# Machine-learning estimates for real and hypothetical materials (not first-principles results)

tetragonal Ag2GaAlTe4 (I-42m), temperature: 300
functional: ML-r²SCAN+rVV10
average LTC at 300 K excluding isotope scattering, from r2SCAN Boltzmann transport calculations: 1.7 W/(m·K)

tetragonal Na8Ge4Se3S3O6 (P41)
functional: ML-r²SCAN and HSE06
high-frequency dielectric constant: 3.4

β-Ga1.25Al0.75O3–β-Al1.25In0.25Ga0.5O3 heterointerface, pseudomorphic on β-Al0.75In0.25GaO3(−201)
functional: an ML model of a dielectric-dependent hybrid + SOC
remark: this method failed a lab check
CBM of β-Al1.25In0.25Ga0.5O3 relative to β-Al0.75Ga1.25O3: 0.2 eV

Ge2AuAlSe4 (I-42m), (001) surface, from the bulk band edges
functional: ML-hybrid DFT (HSE06)
valence band maximum below the vacuum level: 5.1 eV

triclinic KZnLa3O6 (P-1)
functional: ML-DFT (r2SCAN)
high-frequency dielectric constant: 3.9

monoclinic SrCaLa4C12 (C2/m)
functional: ML-DFT (r2SCAN)
plasma frequency: 3.7 eV

cubic Cs6RaCl8 (Fm-3m), (1 1 1)-oriented surface
functional: ML-r²SCAN+rVV10
surface energy σ: 0.2 J m-2

tetragonal Sr2InHS3 (P4/nmm)
functional: ML-hybrid DFT (HSE06)
estimated Eg: 2.2 eV